Predictions of a model fitted to DFT for known or invented materials (not calculations)

## Sc2Au8Ga in C2/m, no. 12
ML-r2SCAN results
hydrostatic bulk modulus: 130 GPa

## Ca3Mg9B8O24 in Pnnm
ML-r2SCAN results
hydrostatic bulk modulus: 130 GPa

## Y3Sb2AsSe12 in P1
ML-r²SCAN+rVV10 results
hydrostatic bulk modulus: 29 GPa

## Hf4Ti4Mn4CN2O in P-3m1, no. 164
ML-r2SCAN results
hydrostatic bulk modulus: 146 GPa

## BaCaMoZrO6 in F-43m, no. 216
ML-r2SCAN results
hydrostatic bulk modulus: 173 GPa

## CaMnMoO6 in P312, no. 149
ML-r²SCAN+U results
hydrostatic bulk modulus: 103 GPa

## BaZn(SeO3)2 in P2_1/c, no. 14
ML-r2SCAN results
hydrostatic bulk modulus: 33 GPa

## NiCuZnAl in P4mm, no. 99
ML-r2SCAN results
hydrostatic bulk modulus: 153 GPa

## Ag2Mo3Pd5S14 in P1, no. 1
ML-r2SCAN results
hydrostatic bulk modulus: 33 GPa

## LaSc3Ti15Bi9O48 in Pm-3
ML-r²SCAN+U results
hydrostatic bulk modulus: 164 GPa

## Y3Pt3Al8 in R3, no. 146
ML-r2SCAN results
hydrostatic bulk modulus: 111 GPa

## CuNbTe2 in P2_1/m, no. 11
ML-r2SCAN results
hydrostatic bulk modulus: 69 GPa

## YAg2Zn3 in P6/mmm
ML-r2SCAN results
hydrostatic bulk modulus: 95 GPa

## Na6Li4Mn10O15 in P2/m
ML-r²SCAN+U results
hydrostatic bulk modulus: 99 GPa

## TlBaO3 in Pnma, no. 62
ML-r²SCAN+U results
hydrostatic bulk modulus: 92 GPa

## (C4H4N2)(C6H2O2Cl4) in P-1, no. 2
ML-r²SCAN+rVV10 results
hydrostatic bulk modulus: 13 GPa

## ThSeBr in R3m, no. 160
ML-r²SCAN+rVV10 results
hydrostatic bulk modulus: 22 GPa

## Hf2Nb in P-3m1, no. 164
ML-r2SCAN results
hydrostatic bulk modulus: 118 GPa

## Sc2CoSb2Ru in Pm, no. 6
ML-r2SCAN results
hydrostatic bulk modulus: 112 GPa

## Hf6PN4 in Cmcm, no. 63
ML-r2SCAN results
hydrostatic bulk modulus: 232 GPa

## (Se4Cu4W2)(Se6Cu2O2F4) in P-1, no. 2
ML-r²SCAN+rVV10 results
hydrostatic bulk modulus: 32 GPa

## Ba2Mg4InGa3 in P-4m2, no. 115
ML-r2SCAN results
hydrostatic bulk modulus: 38 GPa

## Mg2Al2Se5 in P-3m1, no. 164
ML-r²SCAN+rVV10 results
hydrostatic bulk modulus: 38 GPa

## W2O5 in I-4, no. 82
ML-r²SCAN+U results
hydrostatic bulk modulus: 179 GPa